Estimated by a model fitted to DFT

ML-predicted HSE gives the complex formed by a K interstitial defect and a substitutional K impurity at the Ga site in β-Ga₂O₃ an E_bind (positive = bound) for (K_Ga-Kᵢ)⁰ from K_Ga⁻ + Kᵢ⁺ of 0.91 eV. estimated HSE gives the complex formed by a vanadium interstitial defect and a substitutional B impurity at the Ga site in α-GaN an E_bind (positive = bound) for (B_Ga-vanadiumᵢ)⁺ from B_Ga⁰ + vanadiumᵢ⁺ of 1.41 eV. ML-estimated HSE predicts that Be on C's site next to Br on C's site in C [Fd-3m] has an E_bind (positive = bound) for (Be_C-Br_C)²⁺ from Be_C⁻ + Br_C³⁺ of 4.96 eV. ML-estimated HSE predicts that the complex formed by a substitutional In impurity at the Zr site and a substitutional Be impurity at the Zr site in ZrSiO₄ [I4₁/amd] has an E_bind (positive = bound) for (Be_Zr-In_Zr)⁰ from Be_Zr⁺ + In_Zr⁻ of 0.78 eV. ML-HSE gives the complex formed by a substitutional Nb impurity at the Zr site and a substitutional Cu impurity at the Zr site in baddeleyite (ZrO₂) an E_bind (positive = bound) for neutral defects of 3.25 eV. ML-predicted HSE gives the complex formed by a native O interstitial and a substitutional P impurity at the Hf site in monoclinic HfO₂ an E_bind (positive = bound) for neutral defects of 2.27 eV. surrogate HSE predicts that Cl on O's site next to Ge on In's site in bixbyite In2O3 [Ia-3] has an E_bind (positive = bound) for (Cl_O-Ge_In)²⁺ from Cl_O⁺ + Ge_In⁺ of -0.34 eV. ML-estimated HSE predicts that Ge on Al's site next to interstitial O in wurtzite AlN [P63mc] has an E_bind (positive = bound) for (Ge_Al-Oᵢ)³⁻ from Ge_Al⁻ + Oᵢ²⁻ of -0.11 eV. ML-estimated HSE gives the complex formed by a substitutional Ti atom and a substitutional P atom in diamond cubic Si [Fd-3m] an E_bind (positive = bound) for E_F at the VBM of 0.31 eV. ML-estimated HSE predicts that the complex formed by a Cu interstitial defect and a substitutional S impurity at the P site in ZB InP has an E_bind (positive = bound) for E_F at midgap of -0.37 eV. ML-predicted HSE predicts that the complex formed by an In vacancy and a substitutional Ge impurity at the Zn site in InGaZnO₄ [P2/m] (modeled as an ordered alloy) has an E_bind (positive = bound) for (Ge_Zn-V_In)⁰ from Ge_Zn²⁺ + V_In²⁻ of 1.56 eV. ML-predicted HSE predicts that the complex formed by a Cl interstitial defect and a substitutional Ga impurity at the Y site in cubic Y₂O₃ has an E_bind (positive = bound) for (Ga_Y-Clᵢ)³⁻ from Ga_Y²⁻ + Clᵢ⁻ of 0.1 eV.